# Predictions of a model fitted to DFT (not first-principles results)

With ML-DFT-r2SCAN, we obtain for Cr2Pd9Sn (Pnma) a magnitude of the spin polarisation of the Fermi-level density of states of 0.5 %. Calculations on Cs₂KLi(CN)₆ (#14) with ML-DFT-r2SCAN yield a phonon free energy at 100 K of 85.3 meV/atom. With ML-DFT-r2SCAN, we obtain for La₂MnRh₃Ag₄ (#115) a maximum sphere-projected spin moment of 4.11 μB. Calculations on Y₃PtZn₃Si₂ (#189) with ML-DFT-r2SCAN yield an interband part of Im ε(ω) at a photon energy of 0.75 eV of 24.4.